Estimates, from a fitted model

Columns: ML-estimated band-gap energy [eV]; ML-estimated modulus of compression [GPa]; ML-estimated formation enthalpy [eV per atom]; ML-estimated isotropic shear modulus [GPa]
La4Ti(SO)4: 1.40 90 -3.08 42
CsBSiS4: 4.01 20 -1.02 12
Rb2ZnSe10: 1.87 17 -0.48 9
Sn0.01Ge0.99Se: 1.15 36 -0.28 19
CsSb3Se2O12: 3.84 48 -1.43 28
CuAlSiTe4 (No. 82): 1.45 38 -0.34 22
Ba0.05Sr0.95MnGe2O6: 3.31 90 -2.33 46
In0.08Al0.92NO0.05: 4.99 190 -1.55 110
NdV1.2P0.8BiO8: 2.86 100 -2.61 40
Pr5EuZnO10 (No. 14): 3.00 140 -3.45 55
Ba0.6Sr0.4H2O2: 5.52 35 -1.97 19
FeTe4(PO4)6: 3.06 52 -1.94 34
FeGaTe2: 0.87 35 -0.32 18
CP3N2F13: 8.21 11 -2.26 6.4
Hf2Eu2O7: 3.44 180 -3.71 90
CsCdAs1.2P1.8O9 (No. 62): 4.93 48 -2.09 29
Ge0.56Mo0.44Se2: 1.04 37 -0.47 21
Tl4SrP2S8: 2.48 25 -0.73 11
Ca2MgMoS6: 1.75 48 -1.46 23
NdCuSN: 1.45 110 -1.24 52
Sb3Pr6O6F11: 3.20 80 -3.50 35
Zn0.99Ga0.02P0.01Se0.98: 2.61 63 -0.84 28
Sr2NiTaO6 (No. 14): 2.31 160 -2.86 74
Al0.05TlGa0.95Te2.04: 0.99 23 -0.43 14